A fitted model's guesses (not first-principles results):

According to ML-DFT (r2SCAN), BaCr2Sn2 (R-3m, rhombohedral) (remark: without LO-TO splitting) has an ω_max(Γ) of 215 cm-1.

According to ML-DFT (r2SCAN), Ba2AgRuO6 (Fm-3m, cubic) has a shear modulus μ of 41.1 GPa.

According to ML-r2SCAN+rVV10, C26H20B2Br2N4O4 (P-1, triclinic) has an E_f of -0.20 eV/atom.

According to an ML model of the study of adsorption in HSE06 (starting from r2SCAN+rVV10's structures), a (103)-oriented surface of NbAs3 (I4/mmm, tetragonal) has a HSE06-calculated hydrogen adsorption energy ΔE_H of -0.10 eV.

According to ML-r2SCAN+rVV10 with HSE06 band edges, a tetragonal Sr2TiO4(110)/B3 AlSb(110) junction has a ΔE_v (Sr2TiO4 relative to AlSb) of -3.18 eV.

According to ML-r2SCAN+rVV10, amorphous In15Te54Se31 (remark: a learned potential made the glass) has an E-modulus of 22.0 GPa.

According to ML-r2SCAN+rVV10, amorphous Sn55Ga27In18 oxide (remark: a learned potential made the glass) has a per-atom formation energy of -1.81 eV/atom.

According to ML-DFT (r2SCAN), LaPd6Cu6 (Immm, orthorhombic) has a ħω_p of 4.03 eV.

At the ML-r2SCAN+rVV10 level, amorphous Si67Y17Sr16 oxide (remark: a learned potential made the glass) shows an E-modulus of 71 GPa.

At the ML-r2SCAN+U and HSE06 level, FeCr2O4 (Pmmn) shows a static relative permittivity of 11.4.

At the ML-r2SCAN+rVV10 level, C16H14Li4O2Se (P-1, triclinic) shows a conduction-band effective mass of 5.3 m0.

According to ML-DFT (r2SCAN), a (001)-oriented surface of Ca2La5Tl2Rh3Se6 (Cmcm, orthorhombic) has a surface energy γ of 0.52 J/m^2.

At the ML-r2SCAN+rVV10 level, LuRhO3 (Pnma) shows a bulk modulus B of 224 GPa.

According to ML-DFT (r2SCAN), Mn3Zn4Fe8Te (R-3m, rhombohedral) has an E_f of 0.08 eV/atom.

According to ML-r2SCAN+rVV10 with HSE06 band edges, tetragonal ZrSiS(001) deposited on orthorhombic perovskite KNbO3(010) (remark: this method failed a lab check) has an n-type SBH of -0.09 eV.

According to ML-r2SCAN+rVV10, the (0001) surface of PdO2 (P-3m1) has a surface energy γ of 0.22 J/m^2.

At the ML-r2SCAN with hybrid band edges, after melting in r2SCAN level, amorphous Y2O3 on GaAs (remark: this method failed a lab check) shows a conduction band offset (CBO, barrier for electrons) of 1.66 eV.

At the ML-r2SCAN+D4 level, LiTl2NbS4 (Fddd, orthorhombic) shows a shear modulus μ of 7.7 GPa.

At the ML-r2SCAN+U+rVV10 level, the (211) surface of Cs3TeO4Cl (P-43m) shows an E_vac − E_VBM of 5.22 eV.

At the ML-DFT (r2SCAN) level, CaAl3Ge (I4mm) shows an E_f of -0.26 eV/atom.

According to ML-r2SCAN+rVV10 with HSE06 band edges, an AuIn2(111) contact to 1L-GeSe (remark: this method failed a lab check) has an n-type SBH of 0.81 eV.

At the ML-r2SCAN+rVV10 level, Co2NbN2 (C2/m) shows a bulk modulus B of 207 GPa.

At the ML-DFT (r2SCAN) level, a (0001)-oriented surface of La3Rh2Pt (P63/mmc, hexagonal) shows a surface energy γ of 0.92 J/m^2.

According to ML-DFT (r2SCAN), Hf3Mo on top of a-ZrO2, interfacial oxygen 4.5 nm⁻² (remark: a learned potential made the glass; this method failed a lab check) has a metal gate effective work function of 3.58 eV.